Estimated by a model fitted to DFT

ML-HSE predicts that Ru diffusing interstitially in corundum alumina (R-3c) (3+ charge state) has a migration barrier of 3.96 eV.
estimated HSE predicts that a defect pair of Fe at the Zn position and La at the Zn position (FeZn–LaZn) in zinc oxide (ZnO) has a binding energy of the complex for Fe_Zn• + La_Zn• -> (Fe_Zn–La_Zn)•• (isolated defects minus complex) of -0.29 eV.
surrogate HSE predicts that diffusion of the Hf_Al-V_Al complex in aluminum nitride (AlN) (2- charge state) has a migration barrier of 2.72 eV.
estimated HSE gives a defect pair of the Cu interstitial and the Fe interstitial (Cu_i–Fe_i) in silicon (Si) (remark: shallow levels aren't counted) a charge-state transition level (+1/0) referenced to the VBM of 0.92 eV.
surrogate HSE predicts that Sc on In's site next to interstitial O in InGaZnO4 (P2/m) (an ordered alloy) (remark: shallow levels aren't counted) has a charge-state transition level (+1/0) under the CBM of 2.21 eV.
estimated HSE gives a defect pair of Cd at the W position and O at the Se position (CdW–OSe) in 2H-tungsten diselenide a binding energy of the complex for Cd_W× + O_Se× -> (Cd_W–O_Se)× (isolated defects minus complex) of 0.59 eV.
estimated HSE gives a defect pair of Hf at the Al position and Sn at the Al position (HfAl–SnAl) in rhombohedral lanthanum aluminate a binding energy of the complex for Fermi energy at mid-gap (isolated defects minus complex) of -0.09 eV.
surrogate HSE predicts that Hf diffusing interstitially in germanium (Ge) (neutral charge state) has a migration barrier of 1.81 eV.
ML-estimated HSE gives a defect pair of Mo at the Sc position and the vanadium interstitial in cubic scandium oxide (Ia-3) a binding energy of the complex for Mo_Sc•• + vanadium_i•• -> (Mo_Sc–vanadium_i)•••• (isolated defects minus complex) of -0.6 eV.
ML-predicted HSE predicts that a defect pair of N at the O position and the Li interstitial (N_O–Li_i) in quartz-type germanium dioxide has a binding energy of the complex for N_O′ + Li_i• -> (N_O–Li_i)× (isolated defects minus complex) of 1.3 eV.
surrogate HSE predicts that a defect pair of the C interstitial and the O interstitial (C_i–O_i) in gallium nitride (GaN) (remark: shallow levels aren't counted) has a charge-state transition level (+1/0) under the CBM of 1.6 eV.
ML-estimated r²SCAN predicts that W diffusing interstitially in rutile tin dioxide (P42/mnm) (4+ charge state) has a migration barrier of 1.54 eV.
ML-predicted HSE gives a defect pair of the Be interstitial and the O interstitial (Be_i–O_i) in zincblende zinc sulfide (F-43m) a binding energy of the complex for Be_i•• + O_i′′ -> (Be_i–O_i)× (isolated defects minus complex) of 2.49 eV.
surrogate HSE predicts that diffusion of the Te_O-V_O complex in monoclinic hafnium oxide (P21/c) (2+ charge state) has a migration barrier of 2.96 eV.
ML-predicted r²SCAN predicts that N migration by the vacancy mechanism in In2O3 (Ia-3) (bixbyite, on O's site, paired with a vacancy of O, charge +3) has a migration barrier of 1.45 eV.
surrogate HSE predicts that a defect pair of S at the As position and the vanadium interstitial in gallium arsenide (GaAs) has a binding energy of the complex for neutral defects (isolated defects minus complex) of 0.45 eV.
ML-predicted HSE predicts that a defect pair of Al at the Ga position and the Cr interstitial (Al_Ga–Cr_i) in β-gallium oxide (remark: shallow levels aren't counted) has a charge-state transition level (+3/+2) referenced to the VBM of 1.39 eV.
estimated HSE predicts that a defect pair of C at the Si position and Zr at the Si position (CSi–ZrSi) in β-silicon nitride has a binding energy of the complex for C_Si• + Zr_Si× -> (C_Si–Zr_Si)• (isolated defects minus complex) of 1.03 eV.
ML-HSE predicts that a defect pair of Cl at the O position and Sr at the Zr position (ClO–SrZr) in zirconium silicate (ZrSiO4) (I41/amd) has a binding energy of the complex for Cl_O• + Sr_Zr′ -> (Cl_O–Sr_Zr)× (isolated defects minus complex) of 1.03 eV.
ML-predicted HSE gives a defect pair of Cd at the Be position and Fe at the Be position (CdBe–FeBe) in α-beryllium oxide a binding energy of the complex for Cd_Be× + Fe_Be′′ -> (Cd_Be–Fe_Be)′′ (isolated defects minus complex) of 0.65 eV.
surrogate r²SCAN gives diffusion of the In_Zr-V_Zr complex in tetragonal zirconia (P42/nmc) (5- charge state) a migration barrier of 2.84 eV.
ML-HSE predicts that a defect pair of Mg at the Hf position and the Cu interstitial (Mg_Hf–Cu_i) in HZO (HfZrO4) (Pc) (an ordered alloy) (remark: shallow levels aren't counted) has a charge-state transition level (0/−1) referenced to the VBM of 2.96 eV.
ML-estimated HSE gives Nb on Mo's site next to interstitial Fe in 2H-MoS2 (P63/mmc) (remark: shallow levels aren't counted) a charge-state transition level (+1/0) referenced to the VBM of 0.84 eV.
ML-HSE predicts that a defect pair of Sc at the Si position and the vanadium interstitial in 4H-silicon carbide has a binding energy of the complex for neutral defects (isolated defects minus complex) of 3.01 eV.